Estimates, from a fitted model

What's the ML-estimated lattice part of the thermal conductivity of CsSbSr? It's 0.62 W/(m K).